Surrogate-model predictions

According to surrogate r2SCAN, the +1 state of the interstitial W atom in AlAs (space group F-43m) (zinc-blende) has a rate-limiting migration barrier of 1.39 eV.
At the estimated HSE06 level, Fe_Si bound to a nearest-neighbour Si vacancy carrying total charge -1 in 3C-SiC shows a migration energy of 4.27 eV.
According to estimated HSE06, mobile interstitial Zn, q = +2 in C (diamond-cubic) has a kinetic barrier to long-range diffusion of 0.92 eV.
At the estimated HSE06 level, the interstitial Se atom carrying total charge +1 in GaP (zinc-blende) shows a migration energy of 1.26 eV.
According to surrogate r2SCAN, the interstitial Se atom [+6] in TiO2 (anatase) has a long-range migration barrier of 2.32 eV.
According to ML-HSE06, migration of interstitial Mo in GeO2 (space group P42/mnm) (rutile, charge +3) has a migration barrier of 2.19 eV.
At the surrogate r2SCAN level, Ru(i) carrying total charge +1 in HfO2 (polar orthorhombic) shows a migration barrier of 2.39 eV.
At the ML-estimated r2SCAN level, interstitial Mn diffusion in ZnSe (space group F-43m) (zinc-blende, charge +1) shows a rate-limiting migration barrier of 0.46 eV.